crystal & functional & remark & result \\
\hline
SrV/HfO$_{2}$ interface, with 4.5 interfacial O atoms per nm² & ML-DFT-r2SCAN & a learned potential made the glass & W$_{sep}$ (unrelaxed) 2.87 J/m^2 \\
Fm-3m DyH2(111) on Aea2 Si2CN4(100) & ML-r²SCAN+rVV10 with HSE06 band edges & this method failed a lab check; 4f levels left out & electron barrier height 2.53 eV \\